Rough figures, taken from calculations and perturbed at random

compound; symmetry; case; method; remark; result
gallium(III) arsenide (GaAs); -; In_{Ga}-V_{Ga} pair; approximate HSE06; "In_Ga–v_Ga can rearrange into a lower defect; v_Ga can rearrange into a lower defect"; pairing energy for In_{Ga}[0] + V_{Ga}[0] → (In_{Ga}-V_{Ga})[0] (energy cost of separating the pair) 0.19 eV
monoclinic hafnia; P2_1/c; C_{O}-W_{Hf} pair; approximate HSE06; C_O–W_Hf can rearrange into a lower defect; ε(0/-) − E_v 3.91 eV
4H-silicon carbide; -; C_{Si}-V_{Si} pair; approximate HSE06; "C_Si–v_Si(+1) can rearrange into a lower defect; C_Si–v_Si can rearrange into a lower defect"; ε(+/0) − E_v 0.76 eV
monoclinic ordered Hf0.5Zr0.5O2; Pc; La_{Hf}-Ta_{Hf} pair, ordered alloy; approximate HSE06; -; ε(0/-) − E_v 4.88 eV
α-aluminum oxide; -; V_{Al}-H_{i} pair; approximate HSE06; v_Al can rearrange into a lower defect; pairing energy for V_{Al}[-] + H_{i}[+] → (V_{Al}-H_{i})[0] (energy cost of separating the pair) 2.43 eV
zircon-type ZrSiO4; -; F_{O}-V_{Si} pair; approximate HSE06; "F_O–v_Si(+1) can rearrange into a lower defect; the host may rearrange around F_O–v_Si(+1); F_O–v_Si can rearrange into a lower defect; v_Si(0) can rearrange into a lower defect; the host may rearrange around v_Si(0); v_Si can rearrange into a lower defect"; pairing energy for F_{O}[+] + V_{Si}[0] → (F_{O}-V_{Si})[+] (energy cost of separating the pair) 1.85 eV
gallium(III) nitride (GaN); -; In_{Ga}-V_{N} pair; approximate HSE06; -; ε(3+/2+) − E_v 0.16 eV
beta-gallium(III) oxide; C2/m; Zr_{Ga}-V_{Ga} pair; approximate HSE06; "the host may rearrange around Zr_Ga–v_Ga(+1); Zr_Ga–v_Ga can rearrange into a lower defect"; ε(+/0) − E_v 1.2 eV
aluminum nitride (AlN); -; Ge_{Al}-V_{Al} pair; approximate HSE06; v_Al can rearrange into a lower defect; pairing energy for Ge_{Al}[+] + V_{Al}[3-] → (Ge_{Al}-V_{Al})[2-] (energy cost of separating the pair) 1.52 eV
hexagonal La2O3; P-3m1; F on O's site next to Y on La's site; approximate HSE06; a level of F_O(0) may be missing; pairing energy for neutral pair from neutral constituents (energy cost of separating the pair) -0.09 eV
tetragonal STO; -; Al_{Ti}-Mg_{Ti} pair; approximate HSE06; "sensitive to the host's soft mode; the perfect host can distort, which the reference lacks; the host may rearrange around Al_Ti–Mg_Ti(0)"; E_c − ε(0/-) 3.28 eV
silicon (Si); -; Ge_{Si}-C_{i} pair; approximate HSE06; -; ε(0/-) − E_v 1.03 eV
BN; F-43m; C on B's site next to Si on B's site; approximate HSE06; -; pairing energy for neutral pair from neutral constituents (energy cost of separating the pair) 2.7 eV
diamond (carbon); -; As_{C}-C_{i} pair; approximate HSE06; -; pairing energy for neutral pair from neutral constituents (energy cost of separating the pair) 5.28 eV
low quartz (silicon dioxide); -; N_{O}-Li_{i} pair; approximate HSE06; -; pairing energy for N_{O}[0] + Li_{i}[+] → (N_{O}-Li_{i})[+] (energy cost of separating the pair) 0.04 eV
2H-molybdenum disulphide; -; Cl_{S}-N_{S} pair; approximate HSE06; -; pairing energy for Cl_{S}[0] + N_{S}[-] → (Cl_{S}-N_{S})[-] (energy cost of separating the pair) -0.35 eV